Approximate values: calculated results with some random noise added.

Density functional theory with approximate r2SCAN (VASP, relaxed) puts the electron Schottky barrier shift ΔφBn for the Ga dopant occupying Si site 4 in plane 3 of an amorphous Ti0.50Si0.50 contact to Si (1 Ti and 4 Si nearest neighbors, sample 1) at about 0.3 eV.
Result for sample 3 of the contact of amorphous Pt0.50Si0.50 on silicon with Si replaced by In at plane 4, site 1 (4 Si neighbours), approximate r2SCAN (VASP, relaxed, spin orbit: False) level, electron Schottky barrier shift ΔφBn: about 0.07 eV.
Approximate HSE06 (Ansatz, unrelaxed) puts the electron Schottky barrier shift ΔφBn for a-Ti0.50(Si,Ge)0.50/Si0.5Ge0.5 interface model 3 with B_Ge in plane 4 (site 3, first shell of 3 Ge and 1 Si) at 0.79 eV.
For P for Ge in the film (site 11, with 6 Ti and 2 Si as neighbours) at a contact of amorphous Ti0.50(Si,Ge)0.50 on Si0.5Ge0.5, sample 10, the electron Schottky barrier shift ΔφBn at the approximate r2SCAN (VASP, relaxed) level of theory is about 0.04 eV.
Using approximate HSE06 with spin–orbit coupling, we find that the electron Schottky barrier shift ΔφBn for Se for Si in plane 1 (site 3, with 6 Ti and 2 Si as neighbours) at a contact of amorphous Ti0.50Si0.50 on Si, sample 11 is about 0.0 eV.
